Estimates, from a fitted model

# ML-estimated fundamental gap [electron-volts]; ML-estimated characteristic Debye temperature [K]; ML-estimated bulk modulus K [GPa]
Rb3SmCl6: 6.14 160 15.6
Cu<sub>0.99</sub>Ni<sub>0.01</sub>TaO<sub>3</sub> (space group R-3c, No. 167): 2.23 390 186
Cu1.95Ag0.05ZnGeS4: 2.15 340 83
Cd<sub>0.7</sub>Co<sub>0.3</sub>O: 1.95 350 150
Cs3Sb1.17Bi0.83Br9: 2.39 130 13.9
Ga3GeAg3S8: 2.60 250 49.8
Ni0.15Zn0.85O: 3.44 420 150
Cd<sub>3</sub>Te<sub>2</sub>Cl<sub>2</sub>: 2.57 150 30.1
Zn<sub>6</sub>O<sub>5</sub>Cl<sub>1.7</sub>Br<sub>0.3</sub>: 3.75 320 81
Pr<sub>0.69</sub>La<sub>0.31</sub>N: 1.25 360 122
NaBiSiSe<sub>4</sub>: 1.49 180 25.8
AgBa<sub>2</sub>AlTe<sub>4</sub> (space group I-42m, No. 121): 1.69 170 32.5
Ba<sub>2</sub>As<sub>1.8</sub>Bi<sub>0.2</sub>Se<sub>5</sub>: 1.37 190 29.3
Rb<sub>2</sub>ZnSe<sub>2</sub>: 3.39 170 22.4
NbAl<sub>6</sub>AsO<sub>13</sub>: 4.40 670 149
Sn2Bi2S5: 0.87 200 42.0
Sm<sub>0.75</sub>Y<sub>0.25</sub>N: 1.40 460 162
Sr<sub>2</sub>SbInS<sub>5</sub>: 2.33 250 48.1
NaGa<sub>0.15</sub>B<sub>0.85</sub>S<sub>2</sub>O<sub>8</sub>: 7.31 400 28.8
VSb2S3.4O0.6: 1.01 240 36.6
Na1.2Rb1.8PO4: 6.16 330 43.3
KSb<sub>2</sub>CuTe<sub>4</sub>: 0.53 160 26.5
ordered Al<sub>0.4</sub>Ga<sub>0.1</sub>In<sub>0.5</sub>As: 1.37 290 67
Ga<sub>1.75</sub>Sb<sub>0.25</sub>Te<sub>0.3</sub>: 0.78 220 46.0